Estimates, from a fitted model

# ML-estimated high-frequency dielectric constant; ML-estimated formation energy [eV/atom]; ML-estimated bulk modulus [GPa]
LaMg₂TaN₄ | 5.9, -1.35, 125
NaAlH₂S₃ | 3.40, -0.87, 16.1
As₂S₃Tb₄ | 8.2, -2.07, 67
Fe₄.₃Bi₀.₇S₇ | 13.1, -0.53, 72
GaSe0.9S0.1 | 7.2, -0.89, 34.2
Cs2MnHF5 | 2.13, -2.75, 25.9
Al0.95In0.05N | 4.27, -1.55, 202
Al₀.₁₂Ga₀.₃₈In₀.₅P₀.₉As₀.₁ | 9.1, -0.45, 76
LuTlSn₂S₄ | 9.5, -0.99, 39.8
Ba₅SrLa₃Fe₃O₁₅ | 4.46, -2.92, 102
NaCr₅S₈ | 8.9, -0.96, 74
Al₀.₉In₀.₁N | 4.34, -1.47, 193
Sr₀.₅Ba₀.₅O | 3.64, -2.94, 82
Rb₃Cu₃CF₁₀ | 2.17, -2.29, 32.3
Ni3IrMo2O11 | 5.4, -1.54, 158
Sn7Sb6Te12Se3S2 | 29.3, -0.27, 36.8